Predictions of a model fitted to DFT for materials that may not exist:

## Mn4SnH2Si4Al2O18 (No. 2)
ML-r²SCAN+U results
mh*: 16 m_0

## amorphous Ga20Sb17Te63
ML-r²SCAN+D3 results
remark: a learned potential made the glass
predicted electronic gap not counting tail states: 1.1 eV

## AlAs1−xSbx (x = 0.1875)/In0.6875Ga0.3125As0.0625P0.9375 interface, coherently strained to (001)-oriented GaP
ML-HSE06+SOC results
remark: this method failed a lab check
VBO (first layer relative to the second layer): 0.2 eV

## potassium hexafluorostannate (No. 164)
ML-DFT-r2SCAN results
electron band mass: 0.7 m_0

## copper disulfide (100) deposited on sodium peroxide (10-10), lattice match 2
ML-r²SCAN+rVV10 with HSE06 band edges results
remark: this method failed a lab check
electron injection barrier: 2.6 eV

## La2CdO4 (No. 26)
ML-evGW0 results
predicted energy band gap: 3.9 eV

## rubidium lanthanum tungstate (No. 12), substitutional fluorine on the oxygen site
an ML model of the study of a defect (r²SCAN, against HSE06's band edges) results
remark: further charges may be stable
defect formation enthalpy at mid-gap EF under the growth conditions most favourable to the defect: -0.2 eV

## SrCa4Te5 (No. 147)
ML-r²SCAN+rVV10 results
remark: without LO-TO splitting
maximum zone-center phonon frequency (no LO-TO splitting): 211 cm⁻¹

## Nb6C5 on a beryllium telluride (001) substrate
ML-r²SCAN with HSE06 band edges results
remark: this method failed a lab check
electron injection barrier: 1.8 eV

## strontium selenide (No. 225), lithium interstitial
ML-DFT-HSE06 results
remark: further charges may be stable
(+/0) CTL above the VBM: 3.0 eV

## PbZn(BO3)2 (No. 148), one zinc and one lead atom with their lattice sites swapped, charge: 0
ML-DFT-r2SCAN results
swap energy ΔE_swap for two nearby atoms: 1.5 eV

## H27C22N6ClO8 (No. 147)
ML-r²SCAN+rVV10 results
bulk modulus B0: 17 GPa

## AlInGaP3O12 (No. 15), for T = 300 K
ML-DFT-r2SCAN results
isotope-pure lattice thermal conductivity (LTC): 4 W/(m·K)

## LiCr5Te8 (F-43m), (211) surface
ML-rev-vdW-DF2 results
work function: 5.0 eV

## KAgLa2Cl8 (No. 10)
ML-r²SCAN+rVV10 results
predicted energy band gap: 3.3 eV

## amorphous Si0.73Mg0.27O1.301N0.286
ML-r²SCAN+rVV10 results
remark: a learned potential made the glass
dens.: 2.7 g/cm^3

## Al2SiSeS4 (No. 44), interstitial silicon
ML-DFT-HSE06 results
remark: further charges may be stable
(+/0) CTL above the VBM: 1.6 eV

## Fe18Ir2Pt12C (No. 83)
ML-DFT-r2SCAN results
predicted energy band gap: 0.0 eV

## La3Zr2SbP3O5 (No. 6)
ML-DFT-r2SCAN results
bulk modulus B0: 91 GPa

## Hf4VN5 (No. 87), (001) facet
ML-RPBE results
ΔE_O (RPBE): -1.2 eV

## Sr3Ti2O6 (Imm2)
ML-DFT-r2SCAN results
remark: without LO-TO splitting
maximum zone-center phonon frequency (no LO-TO splitting): 676 cm⁻¹

## CaCr6Ge6 (No. 191)
ML-r²SCAN, quasi-harmonic to first order results
mean linear thermal expansion coefficient at 300 K from r2SCAN: 14 ppm/K

## 1L WSSe (Se side down) supported on silver(111)
ML-r²SCAN+rVV10 results
work of adhesion W_adh for rigid separation: 0.6 J m-2

## amorphous As62S38
an ML model of a learned potential results
dens.: 3.5 g/cm^3